Machine-learning estimates, not calculations

ML-estimated r2SCAN+rVV10 gives Ti$_{3}$AlC(100) covered by platinum digermanide (010) a work of separation per unit area of 2.9 J m⁻².
ML-estimated r2SCAN+rVV10 predicts that calcium chloride (110) covered by fcc cobalt(100) (remark: this method failed a lab check: work of separation) has a work of separation per unit area of 0.6 J m⁻².
ML-estimated r2SCAN+rVV10 predicts that P-3m1 BaMg2Sb2(0001) on Fm-3m Rb2O(111) has a work of separation per unit area of 1.4 J m⁻².
ML-estimated r2SCAN+rVV10 gives rhombohedral molybdenum disulfide (0001) covered by cobalt(II) fluoride (101) a work of separation per unit area of 0.3 J m⁻².
ML-estimated r2SCAN+rVV10 gives the cobalt aluminide (110)/yttrium tantalate (010) interface (remark: this method failed a lab check: a work of adhesion's change between two substrates) an interface separation energy of 0.8 J m⁻².
ML-estimated r2SCAN+rVV10 predicts that the aluminum(111)/ditungsten carbide (101) interface (remark: this method has passed no lab check, and failed one on pairs that react) has an interface separation energy of 3.4 J m⁻².
ML-estimated r2SCAN+rVV10 gives P4/mmm TiAl(001) on Cmc21 Sr2Nb2O7(010) (remark: this method failed a lab check: work of separation) a work of separation per unit area of 2.5 J m⁻².
ML-estimated r2SCAN+rVV10 gives gadolinium titanate (110) covered by Nb$_{3}$Au(110) (remark: this method failed a lab check: work of separation) a work of separation per unit area of 2.1 J m⁻².
ML-estimated r2SCAN+rVV10 gives gallium phosphide (110) covered by thallium bromide (110) a work of separation per unit area of 0.7 J m⁻².
ML-estimated r2SCAN+rVV10 predicts that strontium disulfide (112) covered by zinc tin arsenide (110) has a work of separation per unit area of 0.9 J m⁻².
ML-estimated r2SCAN+rVV10 gives P63mc ZnS(10-10) on P6/mmm Li3N(11-20) a work of separation per unit area of 1.5 J m⁻².
ML-estimated r2SCAN+rVV10 gives I4/mcm CuAl2(101) on Pnma ZrPtGe(100) a work of separation per unit area of 3.4 J m⁻².